A fitted model's guesses:

formula & space group & system & theory & specific surface energy [J/m^2] \\
\hline
trigonal ordered Mg$_{0.2}$Zn$_{0.8}$Se (11$\bar{2}$0) surface & P3m1, trigonal & - & ML-r2SCAN+rVV10 & 0.52 \\
orthorhombic In$_{5}$P$_{3}$Te$_{3}$ (010) surface & Pmm2, orthorhombic & - & ML-r²SCAN & 0.48 \\
Ge2Sb2Te5 & Cm & (010) surface & ML-r2SCAN+rVV10 & 0.43 \\
orthorhombic VOsBe$_{4}$ (111) surface & Pmma, orthorhombic & - & ML-r²SCAN & 2.89 \\
tetragonal TeTa$_{2}$O$_{7}$ (105) surface & I$\bar{4}$m2, tetragonal & - & ML-r²SCAN & 0.72 \\
orthorhombic Cd$_{5}$Sb$_{2}$I$_{4}$ (011) surface & C222, orthorhombic & - & ML-r2SCAN+rVV10 & 0.27 \\
V3ZnO & Pm-3m & (221) surface & ML-r²SCAN & 1.94 \\
La2MnAl3 & R-3m & (0001) surface & ML-r²SCAN & 1.20 \\
CaHfTe3 (102) & Pnma, #62 & - & ML-r²SCAN & 0.36 \\
trigonal SrPa$_{2}$O$_{6}$ (0001) surface & P$\bar{3}$m1, trigonal & - & ML-r²SCAN & 0.81 \\
RbY3Hf2O9 & P21 & (010) surface & ML-r2SCAN+rVV10 & 1.30 \\
ordered Mg0.25Zn1.75GaPS2 & #36 & (190) face & ML-r2SCAN+rVV10 & 0.77 \\
orthorhombic In$_{2}$Co (101) surface & Cmcm, orthorhombic & - & ML-r²SCAN & 0.79 \\
tetragonal In$_{4}$WO$_{5}$ (103) surface & P4/nmm, tetragonal & - & ML-r²SCAN & 0.25 \\
hexagonal SrTl$_{3}$Cu$_{2}$ (21$\bar{3}$1) surface & P6/mmm, hexagonal & - & ML-r²SCAN & 0.48 \\
tetragonal Mg$_{2}$Ag (110) surface & P4/nmm, tetragonal & - & ML-r²SCAN & 0.81 \\